Properties predicted by machine learning for known or invented materials (not calculations).

Calculations on a neutral Pb vacancy in SrLaFeRuPb2 in Pmmm (Pb-rich) with ML-r²SCAN yield a ΔE_f of 2.13 eV.

With ML-r²SCAN, we obtain for a neutral v_B center in BSnZr3 in Cmcm (under boron-rich conditions) a ΔE_f of 2.02 eV.

With ML-r2SCAN+rVV10, we obtain for a neutral v_Se center in Cd8Ge2IrPSe13 in Cm (under selenium-rich conditions) a ΔE_f of 1.49 eV.

With ML-r²SCAN, we obtain for a neutral v_N center in La3NPb in Pm-3m (under nitrogen-rich conditions) a ΔE_f of 3.68 eV.

Calculations on a neutral v_O center in La2MnO2Se2 in P-4m2 (under oxygen-rich conditions) with ML-r²SCAN yield a ΔE_f of 6.72 eV.

Calculations on a neutral v_As center in AsMnNaO4 in Pnma (under arsenic-rich conditions) with ML-r2SCAN+U yield a ΔE_f of 7.15 eV.

Calculations on a neutral In vacancy in TlIn5Se8 in C2/m (In-rich) with ML-r2SCAN+rVV10 yield a ΔE_f of 3.42 eV.

Calculations on a neutral Mn vacancy in F2MnNi3 in R-3m (Mn-rich) with ML-r²SCAN yield a ΔE_f of 1.62 eV.

Calculations on a neutral v_Ti center in NTiZr2 in P63/mmc (under titanium-rich conditions) with ML-r²SCAN yield a ΔE_f of 2.67 eV.

With ML-r2SCAN+rVV10, we obtain for a neutral v_N center in N3Nb2 in P4/m (under nitrogen-rich conditions) a ΔE_f of 1.46 eV.

With ML-r²SCAN, we obtain for a neutral v_Sc center in N3ScZr2 in Pnnm (under scandium-rich conditions) a ΔE_f of 4.09 eV.

Calculations on a neutral v_Ge center in BiGeMo3 in Pm-3m (under germanium-rich conditions) with ML-r²SCAN yield a ΔE_f of 1.51 eV.